Estimates for ideal, clean interfaces

crystal	functional	remark	work of separation [J/m²]
K-terminated cubic perovskite-type KMgF₃(001) covered by CuZn(110)	ML-estimated r²SCAN+rVV10	this method failed a lab check: a work of adhesion's change between two substrates	0.28
fcc Co(100)/tetragonal Ta₅Si₃(211) interface	ML-estimated r²SCAN+rVV10	-	4.67
D03 Fe₃Al(100)/cubic LaNi₂(100) interface	ML-estimated r²SCAN+rVV10	-	3.17
WC-type MoP(10-10)/orthorhombic PbZrO₃(001) interface	ML-estimated r²SCAN+rVV10	this method failed a lab check: work of separation	1.06
P-3m1 La2O2S(01-11) on Fm-3m RbF(100)	ML-estimated r²SCAN+rVV10	-	0.51
rock salt-type TaC(001) covered by Sb(0001)	ML-estimated r²SCAN+rVV10	this method has passed no lab check, and failed one on pairs that react	0.75
cubic BaMoO₃(100)/cubic ScPtSb(100) interface	ML-estimated r²SCAN+rVV10	this method failed a lab check: work of separation	1.28
fcc Pd(110)/hexagonal LaSeF(10-10) interface	ML-estimated r²SCAN+rVV10	this method failed a lab check: work of separation	0.68